Estimates only: a machine-learned model predicted what each named method would give, and no value below is a calculation or measurement. Some random noise has been added.

For the sequential binding energy (energy with which the preformed neutral cluster holds one further neutral interstitial) of germanium containing Pd at an interstitial site attached to a monovacancy with four P substituted in its first shell, ML-HSE06 yields 3.1 eV.
ML-r2SCAN interface segregation energy (lowest-energy interface site minus semiconductor bulk site) for the Cr interstitial at the boundary between Si(001) and a film of Mo2B (remark: an idealized interface): -2.3 eV.
The ML-HSE06 data give the pairwise binding energy for an interstitial Cl atom and the S_i defect on neighbouring sites in α-Al2O3 (remark: all defects neutral) as 2.5 eV.
Result for the 1NN complex of Li at an interstitial site with Mo substituting for Ge in quartz-type GeO2, ML-HSE06 level, neutral binding energy (referenced to the two isolated neutral defects, positive if pairing is favoured): about 3.86 eV.
The ML-HSE06 data give the defect-pair binding energy (all species neutral, positive for attraction) for the first-neighbour pair formed by Be substituting for Hf and substitutional Au on the Hf site in hafnon, HfSiO4 as about 1.0 eV.
Q: What is the ML-r2SCAN+rVV10 separation energy per unit area (after relaxation, impurity kept on the side that minimizes the energy) for an interface holding an amount of O equivalent to 0.21 ML between Mo(110) and B-type pentoxide-type Nb2O5(111) (remark: this method failed a lab check: a work of adhesion's change between two substrates)? A: 1.33 J/m².
We report the ML-HSE06 defect binding energy (pair and separate parts all uncharged, positive means bound) for Ag at an interstitial site taken up by a vacancy on the Al sublattice in LaAlO3 (R-3c) as 7.8 eV.
For the nearest-neighbour configuration of a single La atom replacing Si and a single Sc interstitial in β-Si3N4, the pair dissociation energy (energy needed to split the neutral pair into isolated neutral defects) at the ML-HSE06 level of theory is 5.04 eV.
